ML estimates for possibly hypothetical materials (not simulated directly).

Compound; Method; Remark; Metal gate effective work function [eV]
crystalline Re3Y on amorphous ZrO2 with 4.5 O/nm² between them; ML-r2SCAN; "a learned potential made the glass; this method failed a lab check"; 3.65
PbHf on amorphous ZrO2; ML-r2SCAN; "a learned potential made the glass; this method failed a lab check"; 3.70
Ir3Zr on amorphous Al2O3 with 7 O/nm² between them; ML-r2SCAN; "a learned potential made the glass; this method failed a lab check"; 5.30
crystalline Ni3Ir on top of a-Al2O3; ML-r2SCAN; "a learned potential made the glass; this method failed a lab check"; 4.99
crystalline Ru3Al on top of a-HfO2, interfacial oxygen 2 nm⁻²; ML-r2SCAN; "a learned potential made the glass; this method failed a lab check"; 4.55
Sc3Ti on top of a-HfO2; ML-r2SCAN; "a learned potential made the glass; this method failed a lab check"; 3.37
crystalline Ta3Ir on top of a-ZrO2, interfacial oxygen 2 nm⁻²; ML-r2SCAN; "a learned potential made the glass; this method failed a lab check"; 3.86
OsSr on top of a-HfSiO4, interfacial oxygen 4.5 nm⁻²; ML-r2SCAN; "a learned potential made the glass; this method failed a lab check"; 3.71
Sc3V on top of a-HfO2; ML-r2SCAN; "a learned potential made the glass; this method failed a lab check"; 3.35
MoSi on amorphous SiO2; ML-r2SCAN; "a learned potential made the glass; this method failed a lab check"; 4.32
crystalline Ti3HfN4 on top of a-ZrO2, interfacial oxygen 7 nm⁻²; ML-r2SCAN; "a learned potential made the glass; this method failed a lab check"; 4.95
W3Ir on top of a-SiO2; ML-r2SCAN; "a learned potential made the glass; this method failed a lab check"; 4.33
Ca3Ti on top of a-SiO2; ML-r2SCAN; "a learned potential made the glass; this method failed a lab check"; 3.01
crystalline Hf3TaN4 on top of a-Al2O3; ML-r2SCAN; "a learned potential made the glass; this method failed a lab check"; 4.93
crystalline V3AlC4 on amorphous HfO2; ML-r2SCAN; "a learned potential made the glass; this method failed a lab check"; 4.29
NbW on top of a-HfO2; ML-r2SCAN; "a learned potential made the glass; this method failed a lab check"; 3.77
Ti3Co on top of a-ZrO2; ML-r2SCAN; "a learned potential made the glass; this method failed a lab check"; 3.74
crystalline WAlC2 on top of a-Al2O3, interfacial oxygen 4.5 nm⁻²; ML-r2SCAN; "a learned potential made the glass; this method failed a lab check"; 4.10
Al on top of a-ZrO2, interfacial oxygen 2 nm⁻²; ML-r2SCAN; "a learned potential made the glass; this method failed a lab check"; 3.61
crystalline CaPbN2 on amorphous HfO2; ML-r2SCAN; "a learned potential made the glass; this method failed a lab check"; 4.06
crystalline MoV on top of a-HfO2; ML-r2SCAN; "a learned potential made the glass; this method failed a lab check"; 3.93
Zr3Hf on amorphous ZrO2; ML-r2SCAN; "a learned potential made the glass; this method failed a lab check"; 3.71
BiSn on top of a-Al2O3; ML-r2SCAN; "a learned potential made the glass; this method failed a lab check"; 4.33
Ba3Sc on top of a-HfSiO4; ML-r2SCAN; "a learned potential made the glass; this method failed a lab check"; 3.60
Re3Pb on amorphous HfO2 with 7 O/nm² between them; ML-r2SCAN; "a learned potential made the glass; this method failed a lab check"; 5.01
crystalline ZrAlC2 on top of a-ZrO2; ML-r2SCAN; "a learned potential made the glass; this method failed a lab check"; 3.66
crystalline ScZrN2 on top of a-HfO2, interfacial oxygen 7 nm⁻²; ML-r2SCAN; "a learned potential made the glass; this method failed a lab check"; 3.76
CoBa on top of a-ZrO2; ML-r2SCAN; "a learned potential made the glass; this method failed a lab check"; 3.54
FeLu on top of a-ZrO2; ML-r2SCAN; "a learned potential made the glass; this method failed a lab check"; 3.56
BiRe on amorphous ZrO2; ML-r2SCAN; "a learned potential made the glass; this method failed a lab check"; 4.29
ZrSn3 on top of a-Al2O3; ML-r2SCAN; "a learned potential made the glass; this method failed a lab check"; 4.21
TiCa on amorphous ZrO2 with 4.5 O/nm² between them; ML-r2SCAN; "a learned potential made the glass; this method failed a lab check"; 3.52